Estimates, from a fitted model

Columns: ML-estimated bandgap [eV]; ML-estimated polycrystalline bulk modulus [GPa]; ML-estimated melting point [K]; ML-estimated enthalpy of formation from the elements [eV per atom]; ML-estimated thermal conductivity [W/(cm K)]
Rb2Pb0.98Fe0.02I5.93 1.60 11.4 700 -1.0 0.00346
VAgI1.8Br0.2O8 2.22 39.3 713 -0.8 0.0084
Ba1.3Ca0.7PdO3 1.40 105 1939 -2.3 0.0238
Pb0.4Ca0.3Sr0.3Mo0.9W0.1O4 3.49 72 1460 -2.3 0.0174
Tl0.4Rb0.6SnI3 1.85 13.6 608 -0.8 0.00272
Si0.99Ge0.01 1.11 95 1599 -0.07 0.64
F12Se2Zr 6.19 14.4 417 -2.4 0.0104
Rb9VCr3OF22 3.06 30.8 1000 -3.1 0.0094
Br0.92I0.08 1.86 9.1 332 -0.08 0.0058
Mn2SeO3F2 4.26 68 1142 -2.0 0.0181
As3BiCa3O12 3.66 88 1434 -2.2 0.0172
LiEu0.92Co0.08AsS3 (P2_1/c) 1.73 36.0 1016 -1.3 0.0116
KRb2AgO2 2.27 29.6 852 -1.1 0.0082
LiNbY0.0065Ga0.0011O3 3.90 122 1519 -2.8 0.0439
Al0.7Mn0.3O 3.95 182 2098 -3.0 0.078
CaO9Sr3Ta2 4.61 126 2462 -3.3 0.0233
C6H13SNCl2 4.23 9.9 325 -0.18 0.0151
F6SnTi 3.73 35.3 689 -3.1 0.0120
AgCuS4Sb2 1.48 40.4 779 -0.28 0.0069
Rb0.43K0.57CdI3 3.10 13.1 624 -1.1 0.00328
Ag3Ga3NdS12Tm3 2.36 66 1345 -1.4 0.0079
Y1.55In0.45O3 4.70 151 2495 -3.5 0.063
CdSe0.95Te0.05 1.67 52 1451 -0.71 0.0410
Cs2TmAgBr6 4.17 21.8 969 -1.9 0.00358
AlKSe4 2.29 18.6 811 -0.9 0.0085
Cu3NbO4 (P-43m) 1.84 95 1399 -1.5 0.0192
CsGa0.91In0.09S2 3.63 24.4 1184 -1.3 0.0110
AgMgP2S6 2.62 31.5 939 -0.60 0.0181
Ca2Zn0.92Mn0.08S3 3.09 61 1603 -1.9 0.0216
Zn0.8Be0.2Se 3.11 71 1637 -0.9 0.050
Ag4CrP4Se12 (Pca2_1) 1.24 26.3 815 -0.24 0.0075
La3Al0.97In0.03O6 5.54 125 2281 -3.7 0.0267